largely disordered ScTa on amorphous SiO2
functional: ML-r2SCAN
remark: a learned potential made the glass; this method failed a lab check
effective work function: 3.40 eV

Al<sub>3</sub>Co in contact with Al<sub>2</sub>O<sub>3</sub>
functional: ML-r2SCAN
remark: a learned potential made the glass; this method failed a lab check
effective work function: 3.68 eV